Approximate values from a learned model:

* NpS₃ (neptunium trisulfide) (P2₁/m, no. 11), Va_S[0] center, S-rich conditions: ML-HSE06+D3 energy of formation 0.82 eV
* SmCu₂In (R3m, no. 160), Va_Sm[0] center, Sm-rich conditions: ML-r²SCAN energy of formation 2.65 eV
* Ba₂Pt₃Zn (Pmm2, no. 25), Va_Zn[0] center, Zn-rich conditions: ML-r²SCAN energy of formation 1.33 eV
* V₃Se₄ (P6₃/m, no. 176), Va_V[0] center, V-rich conditions: ML-r²SCAN energy of formation 2.23 eV
* UO₂(SeO₃) (uranyl selenite) (P2₁/m, no. 11), Va_U[0] center, U-rich conditions: ML-r²SCAN+rVV10 energy of formation 14.81 eV
* BaZr4O8 (P-1), neutral Ba vacancy, Ba-rich: ML-r²SCAN+U energy of formation 3.37 eV
* AgZn₂InSe₄ (I4̄2m, no. 121), Va_Se[0] center, Se-rich conditions: ML-r²SCAN energy of formation 2.52 eV
* Zr₁₅VO₃₂ (P1, no. 1), Va_O[0] center, O-rich conditions: ML-r²SCAN energy of formation 4.68 eV